amorphous Sb95Sr5 oxide was studied in ML-r²SCAN (remark: a learned potential made the glass), where its ΔEf equals -1.82 eV/atom. amorphous Sb23Se60S17 was studied in an ML model of a learned potential, where its density (d) equals 4.55 g cm⁻³. a-Si₀.₇₆Al₀.₂₄O₁.₆₁₁N₀.₁₇₉ was studied in ML-r²SCAN (remark: a learned potential made the glass), where its ΔEf equals -2.72 eV/atom. PbMn(CO₃)F₂ (P6₃/m) was studied in ML-r2SCAN+U, where its valence-band hole effective mass equals 15.8 m₀. Within ML-LDA, Ir₄Si₃ (P3̄1m) is found to have a modulus of rigidity of 90 GPa. Within ML-r2SCAN on a learned potential's paths, B vacancy migration in Ag₂AlO(BO₃) (P3̄) (ion charge: 2, path: the easiest) is found to have an activation energy for migration of 1.99 eV. RuO₂(110) on top of BAs(111)A, lattice match 3 was studied in ML-r2SCAN+rVV10 (remark: this method failed a lab check), where its ideal work of separation equals 2.74 J/m^2. Within ML-r2SCAN with hybrid band edges, an a-Ho₂Si₂O₇ gate dielectric on SiGe₃ (remark: a learned potential made the glass; this method failed a lab check; 4f levels left out) is found to have an electron tunneling barrier of 3.04 eV. Ca₃YIrO₉ (R3̄c) was studied in ML-HSE06, where its estimated energy band gap equals 1.45 eV. Within ML-r²SCAN, Hf₂₀Zn₅Sb₂As₃C₁₀ (P4mm) is found to have an incompressibility of 151 GPa. ZrGa₄CO₁₀ (P2₁/c) was studied in ML-r²SCAN (remark: without LO-TO splitting), where its ω_max(Γ) equals 1416 cm⁻¹. Within ML-RPBE, the (100) surface of Mn2Pd5Al (Cmmm) is found to have a hydrogen adsorption energy calculated with the RPBE functional of -0.21 eV. a-(SiO₂)₀.₇₂₆(Al₂O₃)₀.₁₉(TiO₂)₀.₀₈₃ was studied in ML-r²SCAN (remark: a learned potential made the glass), where its ΔEf equals -2.98 eV/atom. RuRh₂Pt (P4/mmm) was studied in ML-r²SCAN, where its Drude plasma energy ħΩ_p equals 7.81 eV. Within ML-HSE06, the (010) Rb₂Ga₂As₂O₇ surface (Imm2) (from the bulk band edges) is found to have a VBM depth below vacuum of 6.10 eV. Within ML-r²SCAN, ZnCdGa4S8 (Pban) is found to have an ε(0) of 9.0.